These calculated values have been blurred a little, so none is exact.

The value we adopt for the approximate HSE06 hybrid DFT complex binding energy (positive means attraction) for Fermi energy at the valence band edge of As on Te's site next to As on Te's site in zinc-blende CdTe (F-43m) (remark: the host may rearrange around As_Te(+1)) is 0.9 eV.
For the Mo_In-N_O complex in bixbyite indium sesquioxide (remark: the host may rearrange around Mo_In–N_O(+4)), the metastable ε(4+/5+) − Ev at the approximate HSE06 hybrid DFT level of theory is about 0.13 eV.
For interstitial silicon diffusion in yttrium aluminum garnet (Ia-3d, No. 230, garnet, q=+4), approximate HSE06 hybrid DFT gives the three-dimensional migration energy as about 2.20 eV.
Based on approximate PBE0, the complex binding energy (positive means attraction) for V_O (q = +1) + V_Y (q = -3) → (V_O-V_Y) (q = -2) for a vacancy of O next to a vacancy of Y in cubic Y2O3 (Ia-3) is estimated at 1.4 eV.
